| formula | space group | system | functional | remark | transition level above valence band (+1/0) [eV] |
|---|---|---|---|---|---|
| C₂₇H₂₆O₅S | P1 | v_O | ML-DD-RSH-CAM | further charges may be stable | 1.1 |
| BaCuScTe2Se | Cmcm | La on Ba's site | ML-HSE06 | further charges may be stable | 1.0 |
| InGa3As4 | P-43m | As on In's site | ML-r²SCAN+rVV10 with HSE06 band edges | further charges may be stable | 0.8 |
| HfO2 | Pca21 | Nb on Hf's site | ML-HSE06 | further charges may be stable | 3.6 |
| Ca5SnTe6 | C2/m | Te vacancy | ML-HSE06 | further charges may be stable | 1.4 |
| CdBe₂Se₃ | Fdd2 | Pt_Cd | ML-HSE06 | further charges may be stable | 0.5 |
| Ba₃SnO | Pnma | Sn_O | ML-HSE06 | further charges may be stable | 0.2 |
| Ca3HfZr2N6 | C2/m | interstitial H | ML-HSE06 | further charges may be stable | 1.4 |
| AlGeO3 | P-31m | C on O's site | ML-HSE06 | further charges may be stable | 1.7 |
| BaCdSeS₈ | R3̄m | Dy_Cd | ML-HSE06 | further charges may be stable; 4f levels left out | 1.4 |
| Y₂SiO₅ | P2₁/c | Fe_Y | ML-r²SCAN with HSE06 band edges | further charges may be stable | 1.0 |
| NdBCS | Cmce | Se_B | ML-r²SCAN+rVV10 with HSE06 band edges | further charges may be stable; 4f levels left out | 0.9 |